| crystal | symmetry | method | bulk modulus [GPa] |
|---|---|---|---|
| MgIr6In5 | Ima2 | ML-r2SCAN | 192 |